Y5Si2Ni2TeAu2 [I4/mcm, #140] was studied in ML-r2SCAN, where its spin polarization of the current equals 7 %.

Mg26Cu3Sn8Pd10Rh3 [P21/m, #11] was studied in ML-r2SCAN, where its spin polarization of the current equals 14 %.

Ba2Eu(BO3)2 [C2/m, #12] was studied in ML-r2SCAN, where its spin polarization of the current equals 94 %.

Within ML-r2SCAN, FeNb9Al2 intermetallic [Cmmm, #65] is found to have a spin polarization of the current of -2 %.

Within ML-r²SCAN+rVV10, BaCa7Cu8B8 (barium calcium copper boride) [P4/nmm, #129] is found to have a spin polarization of the current of -3 %.

Within ML-r2SCAN, ordered Ta0.2Nb0.8Mo [P4/mmm, #123] is found to have a spin polarization of the current of -4 %.

Within ML-r2SCAN, Sc5Ga2Co5Ni10Pd8 [Pbam] is found to have a spin polarization of the current of 40 %.

Within ML-r2SCAN, TaCo6Zn [P4/mmm] is found to have a spin polarization of the current of 14 %.

MnAl5Rh4 intermetallic [C2/m, #12] was studied in ML-r2SCAN, where its spin polarization of the current equals 20 %.

NiB2 (nickel boride) [P6/mmm, #191] was studied in ML-r2SCAN, where its spin polarization of the current equals 7 %.

Within ML-r2SCAN, ScRu6Ti5 [Immm] is found to have a spin polarization of the current of -1 %.

Ra2EuAlFeO6 [C2/m, #12] was studied in ML-r2SCAN, where its spin polarization of the current equals 100 %.

Within ML-r2SCAN, Ba6ZnGa3Ni5Pt9 [R3m, #160] is found to have a spin polarization of the current of 14 %.

CuNiRhO4 [Imma] was studied in ML-r²SCAN+U, where its spin polarization of the current equals 95 %.

Within ML-r2SCAN, Sc5CoAl4 intermetallic [P4/mmm, #123] is found to have a spin polarization of the current of 20 %.

Within ML-r²SCAN+U, Ta3Sn2Pd2Ru3O20 [I41md, #109] is found to have a spin polarization of the current of -63 %.

TiNi8Cu2 intermetallic [C2/m, #12] was studied in ML-r2SCAN, where its spin polarization of the current equals 34 %.

Ba3NiRuIrO9 [P-3m1, #164] was studied in ML-r²SCAN+U, where its spin polarization of the current equals 100 %.

Cr4Ni2Ir3 intermetallic [C2/m, #12] was studied in ML-r2SCAN, where its spin polarization of the current equals 3 %.

HfBMoIr3Ru [P4/nmm, #129] was studied in ML-r²SCAN+rVV10, where its spin polarization of the current equals 2 %.

MgCo2B6 [Immm] was studied in ML-r2SCAN, where its spin polarization of the current equals 9 %.

Ti3Co10Cu2Pd15 intermetallic [P2/m, #10] was studied in ML-r2SCAN, where its spin polarization of the current equals 39 %.

Within ML-r2SCAN, CoNi2Cu6 intermetallic [Fmmm, #69] is found to have a spin polarization of the current of 51 %.

HgInIrO6 (mercury indium iridium oxide) [P-31c, #163] was studied in ML-r2SCAN, where its spin polarization of the current equals 70 %.